Machine-learning estimates for real and hypothetical materials (not calculations)

ML-DFT (r2SCAN) run on CrNb3B7 (space group Cmcm) finished: rms Fermi velocity ⟨v_F²⟩^(1/2) = 3.95 ×10⁵ m/s
ML-DFT (r2SCAN) run on AgCuLaMg3Y3 (space group P-6) finished: rms Fermi velocity ⟨v_F²⟩^(1/2) = 2.89 ×10⁵ m/s
ML-DFT (r2SCAN) run on Ti3SiN (space group P4/mbm) finished: rms Fermi velocity ⟨v_F²⟩^(1/2) = 2.97 ×10⁵ m/s
ML-DFT (r2SCAN) run on InCuNi2 (space group Pmmn) finished: rms Fermi velocity ⟨v_F²⟩^(1/2) = 5.98 ×10⁵ m/s